Compound  Space group  Functional  Width of the photon-energy range with hyperbolic dispersion [eV]
monoclinic GaZn2Ag2  C2/c  ML-r2SCAN  0.000
tetragonal Y4NRh  P4/mmm  ML-r2SCAN  0.000